Machine-learning estimates (not first-principles results).

[ML-r2SCAN with HSE06 band edges] orthorhombic TbBS3 (Pna21), interstitial Tb, growth conditions most conducive to defect formation (remark: further charges may be stable): defect formation energy at the valence band maximum (q = +1) = 2.70 eV
[ML-r2SCAN+rVV10 with HSE06 band edges] monoclinic HgCu2SiTe3Se (Cm), substitutional N on the Se site, growth conditions most conducive to defect formation (remark: further charges may be stable): defect formation energy at the valence band maximum (q = +1) = 4.11 eV
[ML-r2SCAN with HSE06 band edges] orthorhombic Bi6In2ZnAs2O18 (Pmm2), substitutional C on the O site, growth conditions most conducive to defect formation (remark: further charges may be stable): defect formation energy at the valence band maximum (q = +1) = 3.76 eV
[ML-r2SCAN with HSE06 band edges] In3AlP4 (P-43m), interstitial P, in the growth that favours it most (remark: further charges may be stable): defect formation energy at the valence band maximum (q = +1) = 1.88 eV
[ML-r2SCAN+rVV10 with HSE06 band edges] MgCd3Te4 (I-42m), interstitial H, in the growth that favours it most (remark: further charges may be stable): defect formation energy at the valence band maximum (q = +1) = 1.03 eV
[ML-r2SCAN with HSE06 band edges] orthorhombic SnZnAsP (I212121), H in an interstitial position, growth conditions most conducive to defect formation (remark: further charges may be stable): defect formation energy at the valence band maximum (q = +1) = 0.86 eV
[ML-r2SCAN with HSE06 band edges] Cu2CdSnSe2S2 (C2), interstitial H, in the growth that favours it most (remark: further charges may be stable): defect formation energy at the valence band maximum (q = +1) = 0.87 eV
[ML-r2SCAN+rVV10 with HSE06 band edges] tetragonal HgZnTe2 (I-42d), substitutional Tm on the Zn site, growth conditions most conducive to defect formation (remark: further charges may be stable): defect formation energy at the valence band maximum (q = +1) = 0.68 eV
[ML-r2SCAN with HSE06 band edges] orthorhombic Li2Mg2S3O12 (Pbcn), substitutional Ni on the Mg site, growth conditions most conducive to defect formation (remark: further charges may be stable): defect formation energy at the valence band maximum (q = +1) = -0.91 eV
[ML-r2SCAN with HSE06 band edges] tetragonal Ba2GeSiP4 (I-4), substitutional As on the Si site, growth conditions most conducive to defect formation (remark: further charges may be stable): defect formation energy at the valence band maximum (q = +1) = 0.22 eV
[ML-r2SCAN+rVV10 with HSE06 band edges] CaCd3S4 (P-43m), Tm on Ca's site, in the growth that favours it most (remark: further charges may be stable): defect formation energy at the valence band maximum (q = +1) = -1.85 eV
[ML-r2SCAN with HSE06 band edges] monoclinic Bi6HfO16As2 (C2), interstitial Bi, growth conditions most conducive to defect formation (remark: further charges may be stable): defect formation energy at the valence band maximum (q = +1) = 1.37 eV
[ML-r2SCAN+rVV10 with HSE06 band edges] rhombohedral Ca4Se3S (R3m), interstitial S, growth conditions most conducive to defect formation (remark: further charges may be stable): defect formation energy at the valence band maximum (q = +1) = 0.66 eV
[ML-r2SCAN with HSE06 band edges] NaInBiSb3 (Pnma), interstitial Sb, in the growth that favours it most (remark: further charges may be stable): defect formation energy at the valence band maximum (q = +1) = 1.37 eV
[ML-r2SCAN+rVV10 with HSE06 band edges] monoclinic In2S3 (Cc), substitutional Sn on the In site, growth conditions most conducive to defect formation (remark: further charges may be stable): defect formation energy at the valence band maximum (q = +1) = -0.73 eV
[ML-r2SCAN+rVV10 with HSE06 band edges] tetragonal Al2SbAs (P-4m2), substitutional Si on the Al site, growth conditions most conducive to defect formation (remark: further charges may be stable): defect formation energy at the valence band maximum (q = +1) = 0.05 eV